The following values are all machine-learning estimates of the named functional's results, rather than calculations or measurements. Some random noise has been added.

Using surrogate r2SCAN, we find that the interfacial segregation energy for the Cl interstitial in the interfacial region of TaSi2 (CrSi2 type)/Ge(110) (remark: an idealized interface) is -2.58 eV.
Our surrogate r2SCAN+rVV10 estimate of the relaxed separation energy per unit area for an overlayer of Au(001) on TiSi(110) (FeB structure) with a sheet density of 9.0e14 Cl atoms per cm² at the buried interface (remark: this method has passed no lab check, and failed one on pairs that react) is about 0.5 J/m2.
The surrogate HSE06 functional places the total complex binding energy (summed formation energies of the neutral constituents minus that of the neutral cluster) for a vacancy decorated with one B and one N on adjacent substitutional sites in silicon at 3.0 eV.
Based on surrogate r2SCAN, the segregation energy (minimum dopant energy over interface sites minus its energy within the semiconductor) for one Li atom in an interstitial position at the Lu/Si(001) interface (remark: an idealized interface) is estimated at -0.5 eV.
The defect-defect binding energy obtained with surrogate HSE06 for Na on the Si sublattice paired with an interstitial Ag atom at nearest-neighbour distance in SiGe (F-43m) (remark: all defects neutral) is 2.9 eV.
The pair binding energy (neutral charge states, negative if unbound) that surrogate HSE06 assigns to the 1NN complex of the Al_Si substitutional defect with interstitial Sc in SiGe is 1.7 eV.
Note that the surrogate HSE06 total association energy (energy released when the vacancy and all dopants come together, all species neutral) for the In4V cluster in germanium is 4.30 eV.
In this work, the relaxed work of separation for Na(110) on TiO2-ended cubic perovskite-type SrTiO3(001) with an amount of S equivalent to 1.56 ML between them (remark: this method failed a lab check: a work of adhesion's change between two substrates) at the surrogate r2SCAN+rVV10 level is 0.78 J/m2.
With exchange and correlation described by surrogate HSE06, the neutral-pair binding energy (positive when the pair is more stable than its separate neutral parts) for SiGe, ordered as zinc blende (the real alloy is random) with Na occupying one Ge site sitting right next to interstitial O is 2.09 eV.
For a system consisting of a complex of La at a site normally held by Ga and the La-on-Ga substitution at nearest-neighbour separation in zinc-blende GaSb, the surrogate HSE06 binding energy (energy released when two neutral defects form a neutral pair) is about 1.43 eV.
